Estimated by a model fitted to DFT

We ran estimated r2SCAN+rVV10 on the ZrSi (111) (FeB type)–K (110) interface (remark: this method has passed no lab check, and failed one on pairs that react) and found that its separation work is 0.9 J m⁻².

We ran estimated r2SCAN+rVV10 on F-43m InP(100) on Pnnm FeSe2(101) and found that its ideal work of separation (W_sep) is 1.1 J m⁻².

When TaTe₂ (20-1)/IrGe₄ (0001) is calculated with estimated r2SCAN+rVV10, the ideal work of separation (W_sep) is 1 J m⁻².

We ran estimated r2SCAN+rVV10 on AuBr (001)/Sc₂S₃ (001) and found that its ideal work of separation (W_sep) is 0.3 J m⁻².

When La₁₀Si₈O₃ (10-10)/YAg (100) is calculated with estimated r2SCAN+rVV10, the ideal work of separation (W_sep) is 1.9 J m⁻².

When P4/mmm SrNb4O6(001) on Fm-3m Ag(100) is calculated with estimated r2SCAN+rVV10, the ideal work of separation (W_sep) is 1.2 J m⁻².

When Li (100)/polar orthorhombic ZrO₂ (110) is calculated with estimated r2SCAN+rVV10 (remark: this method failed a lab check: work of separation), the ideal work of separation (W_sep) is 1.6 J m⁻².

When P42/mnm SnO2(100) on Fm-3m Rb2O(111) is calculated with estimated r2SCAN+rVV10, the ideal work of separation (W_sep) is 0.8 J m⁻².

We ran estimated r2SCAN+rVV10 on P6/mmm ThIr5(11-21) on Pnma GaO2H(100) (remark: this method failed a lab check: work of separation) and found that its ideal work of separation (W_sep) is 1.1 J m⁻².

We ran estimated r2SCAN+rVV10 on LaMg₃ (110)/V₅Si₃ (110) and found that its ideal work of separation (W_sep) is 2.6 J m⁻².

When Y₆WO₁₂ (10-11)/LiBr (110) is calculated with estimated r2SCAN+rVV10, the ideal work of separation (W_sep) is 0.9 J m⁻².

We ran estimated r2SCAN+rVV10 on P6/mmm ScB2(10-11) on P4/mmm NbRu(101) and found that its ideal work of separation (W_sep) is 4.8 J m⁻².

When Nb₂Se (100)/Nb₆C₅ (11-1) is calculated with estimated r2SCAN+rVV10, the ideal work of separation (W_sep) is 2.5 J m⁻².

We ran estimated r2SCAN+rVV10 on Co₂Si (001)/Sc₂O₂S (0001) (remark: this method failed a lab check: work of separation) and found that its ideal work of separation (W_sep) is 1 J m⁻².

We ran estimated r2SCAN+rVV10 on Sb (01-15)/Ag (100) and found that its ideal work of separation (W_sep) is 1.1 J m⁻².

We ran estimated r2SCAN+rVV10 on Ir₂Si (010)/Pt (111) and found that its ideal work of separation (W_sep) is 4.1 J m⁻².

We ran estimated r2SCAN+rVV10 on MnAs (10-10)/AuZn (110) and found that its ideal work of separation (W_sep) is 1.4 J m⁻².

We ran estimated r2SCAN+rVV10 on TaNi₃ (010)/YF₃ (010) (remark: this method failed a lab check: work of separation) and found that its ideal work of separation (W_sep) is 0.9 J m⁻².

We ran estimated r2SCAN+rVV10 on P4/mmm FePd(101) on P4/nmm ZrS(001) and found that its ideal work of separation (W_sep) is 1.4 J m⁻².

When Fm-3m Au(111) on Fm-3m La(111) is calculated with estimated r2SCAN+rVV10, the ideal work of separation (W_sep) is 2.9 J m⁻².

When LaPd₃ (100)/Rh (100) is calculated with estimated r2SCAN+rVV10, the ideal work of separation (W_sep) is 4.1 J m⁻².

When the NiGe (111) (MnP type)–Sc (0001) interface is calculated with estimated r2SCAN+rVV10 (remark: this method has passed no lab check, and failed one on pairs that react), the separation work is 3.5 J m⁻².

When Ni₃S₂ (01-12)/Zr₃AlN (001) is calculated with estimated r2SCAN+rVV10, the ideal work of separation (W_sep) is 2.8 J m⁻².

We ran estimated r2SCAN+rVV10 on P63/mmc Dy(10-10) on Pm-3m BaMoO3(100) and found that its ideal work of separation (W_sep) is 3.1 J m⁻².